Output of a DFT surrogate for known or invented materials (not simulated directly).

[ML-r2SCAN+D3] melt-quenched amorphous Ge–As–Sb–Se (24 at.% Ge, 41 at.% As, 8 at.% Sb and 27 at.% Se) (remark: a learned potential made the glass): energy of formation per atom = 0.00 eV per atom
[ML-r2SCAN with HSE06 band edges] HfRh3 on InAlAs2(001) (remark: this method failed a lab check): n-type barrier height = 0.61 eV
[ML-r2SCAN] Au16Cs15 (#25), (010) surface: surface formation energy = 0.15 J m-2
[ML-r2SCAN] MnNiCuO4 (#91), (110) surface: ionization potential (IP) = 5.45 eV
[ML-r2SCAN+rVV10] melt-quenched amorphous titanium hafnium oxide (Ti0.72Hf0.28O2) (remark: a learned potential made the glass): material density = 5.61 g/cm³
[ML-r2SCAN+rVV10 with HSE06 band edges] single-layer WSe2 in contact with HfTe2 (remark: this method failed a lab check): n-type barrier height = 1.35 eV
[ML-r2SCAN+rVV10] BeMgSe2 (#33): bulk modulus K = 64 GPa
[ML-r2SCAN+U] CdMn2Na2AsS4O4 (#2): electron effective mass m* = 1.58 m_e
[ML-r2SCAN] Al3B4 (R-3m), (01-15) surface: surface formation energy = 1.41 J m-2
[an ML model of a dielectric-dependent hybrid+SOC] β-(In0.25Ga0.75)2O3/β-Ga2O3 heterojunction, strained to β-AlGaO3 (010) (remark: this method failed a lab check): E_v(β-In0.5Ga1.5O3) - E_v(β-Ga2O3) = 0.12 eV
[ML-r2SCAN] Au3Ir2Mo5NbTi2 (#9): modulus of rigidity (G) = 89 GPa
[ML-r2SCAN+rVV10] P4/mmm NbIr(101) on Pnma CoB(001) (remark: this method failed a lab check): interfacial work of separation = 4.86 J m-2